Surrogate-model predictions

[estimated r2SCAN+rVV10] cubic BaSnO3(100) on a cubic MgS(100) substrate: separation work = 0.9 J/m2
[estimated r2SCAN+rVV10] hexagonal YB2(10-11) on an orthorhombic VB(010) substrate: separation work = 3.9 J/m2